Values estimated by a neural network for possibly hypothetical materials.

[ML-RPBE] tetragonal Ti₃Co₉CuBi₆Se₈ [I4₁/amd, No. 141], (001) facet: E_ads of OH (RPBE) = 0.47 eV